Surrogate-model predictions

Task: estimate the surrogate r2SCAN+rVV10 result for Pm-3m MgAu(110) covered by Fddd titanium digermanide (111).
Answer: work of separation per unit area 1.48 J m⁻²

Q: What does surrogate r2SCAN+rVV10 give for P-3m1 zirconium disulfide (0001) covered by R-3m KPrO2(10-14)?
A: The work of separation per unit area is 0.67 J m⁻².

Task: estimate the surrogate r2SCAN+rVV10 result for R-3m arsenic(0001) covered by I4/mcm dizirconium silicide (101).
Answer: work of separation per unit area 2.35 J m⁻²

Q: What does surrogate r2SCAN+rVV10 give for I4/mmm bismuth oxyselenide (101) covered by I4/mmm bismuth oxytelluride (101)?
A: The work of separation per unit area is 1.29 J m⁻².

Task: estimate the surrogate r2SCAN+rVV10 result for F-43m silicon carbide (100) covered by Pnnm calcium bromide (010).
Answer: work of separation per unit area 1.7 J m⁻²

Task: estimate the surrogate r2SCAN+rVV10 result for R-3c iridium trifluoride (0001) covered by P63/mmc BaAgSb(0001).
Answer: work of separation per unit area 2.34 J m⁻²

Q: What does surrogate r2SCAN+rVV10 give for Pm-3m NdCd(110) on I-42d CuGaSe2(110) (remark: this method failed a lab check: work of separation)?
A: The work of separation per unit area is 1.82 J m⁻².

Task: estimate the surrogate r2SCAN+rVV10 result for Pm-3m NdCd(110) covered by R-3m diyttrium carbide (0001).
Answer: work of separation per unit area 1.93 J m⁻²

Q: What does surrogate r2SCAN+rVV10 give for Fm-3m LaBi(100) on Pm-3n W(100)?
A: The work of separation per unit area is 2.36 J m⁻².

Task: estimate the surrogate r2SCAN+rVV10 result for the interface between titanium nitride (001) and lanthanum gallate (100) (orthorhombic perovskite type) (remark: this method failed a lab check: a work of adhesion's change between two substrates).
Answer: interface separation energy 1.79 J m⁻²

Q: What does surrogate r2SCAN+rVV10 give for Fm-3m Ag(111) on P4/nmm AgLaOS(001) (remark: this method failed a lab check: work of separation)?
A: The work of separation per unit area is 1.41 J m⁻².

Task: estimate the surrogate r2SCAN+rVV10 result for R-3m bismuth(01-12) covered by P63/mcm Hf5Si3(10-10).
Answer: work of separation per unit area 2.38 J m⁻²

Task: estimate the surrogate r2SCAN+rVV10 result for R-3m thallium bismuth telluride (10-14) covered by Immm Sr2PdO3(001).
Answer: work of separation per unit area 0.51 J m⁻²

Q: What does surrogate r2SCAN+rVV10 give for Fd-3m YIr2(111) covered by Fm-3m lanthanum monotelluride (100)?
A: The work of separation per unit area is 2.37 J m⁻².

Q: What does surrogate r2SCAN+rVV10 give for Zr(0001) on Ti-ended Ti2SnC(0001) (211 MAX structure) (remark: this method has passed no lab check, and failed one on pairs that react)?
A: The interface separation energy is 3.92 J m⁻².

Q: What does surrogate r2SCAN+rVV10 give for Im-3m chromium(100) covered by P-6m2 tungsten carbide (10-10)?
A: The work of separation per unit area is 4.72 J m⁻².

Task: estimate the surrogate r2SCAN+rVV10 result for P63/mmc gallium selenide (0001) covered by R-3m KNdTe2(10-14).
Answer: work of separation per unit area 0.26 J m⁻²

Q: What does surrogate r2SCAN+rVV10 give for Fm-3m rubidium selenide (110) covered by Pnma platinum silicide (101) (remark: this method failed a lab check: work of separation)?
A: The work of separation per unit area is 0.95 J m⁻².

Task: estimate the surrogate r2SCAN+rVV10 result for I4/mmm lanthanum oxytelluride (103) covered by R3m rubidium iodate (11-20).
Answer: work of separation per unit area 0.71 J m⁻²

Task: estimate the surrogate r2SCAN+rVV10 result for R-3m cesium dichloroiodide (01-12) covered by Immm Rb2PtS2(011).
Answer: work of separation per unit area 0.33 J m⁻²

Q: What does surrogate r2SCAN+rVV10 give for Fm-3m sodium fluoride (100) covered by C2/m Nb2Se(100) (remark: this method failed a lab check: work of separation)?
A: The work of separation per unit area is 0.52 J m⁻².

Task: estimate the surrogate r2SCAN+rVV10 result for C2/m TaAs2(10-1) on I-42d CuInSe2(101) (remark: this method failed a lab check: work of separation).
Answer: work of separation per unit area 0.49 J m⁻²

Q: What does surrogate r2SCAN+rVV10 give for the interface between tantalum(110) and silicon carbide (11−20) (4H structure) (remark: this method failed its lab check)?
A: The interface separation energy is 4.25 J m⁻².

Task: estimate the surrogate r2SCAN+rVV10 result for P63/mcm pentatitanium trisilicide (0001) covered by P4/mmm PdHg(110).
Answer: work of separation per unit area 2.97 J m⁻²

Task: estimate the surrogate r2SCAN+rVV10 result for Fm-3m cobalt disilicide (110) covered by I4/mmm TaNi2(110).
Answer: work of separation per unit area 4.47 J m⁻²

Task: estimate the surrogate r2SCAN+rVV10 result for Im-3m sodium(100) covered by Im-3m tantalum(110).
Answer: work of separation per unit area 1.18 J m⁻²

Task: estimate the surrogate r2SCAN+rVV10 result for Fm-3m Co2FeSi(110) on I4/mmm NbPd3(112).
Answer: work of separation per unit area 3.97 J m⁻²

Task: estimate the surrogate r2SCAN+rVV10 result for Fd-3m germanium(110) covered by Fm-3m vanadium nitride (100) (remark: this method failed a lab check: work of separation).
Answer: work of separation per unit area 1.38 J m⁻²

Task: estimate the surrogate r2SCAN+rVV10 result for Fm-3m sodium chloride (110) covered by C2 barium dititanate (10-1).
Answer: work of separation per unit area 0.85 J m⁻²

Task: estimate the surrogate r2SCAN+rVV10 result for Pm-3m ruthenium aluminide (100) covered by P63/mmc titanium(10-11).
Answer: work of separation per unit area 7.18 J m⁻²

Task: estimate the surrogate r2SCAN+rVV10 result for Pm-3m KHgF3(100) on R-3c Fe2O3(0001).
Answer: work of separation per unit area 1.69 J m⁻²

Task: estimate the surrogate r2SCAN+rVV10 result for P4/nmm zirconium monosulfide (001) covered by Fm-3m neodymium monoselenide (100).
Answer: work of separation per unit area 0.91 J m⁻²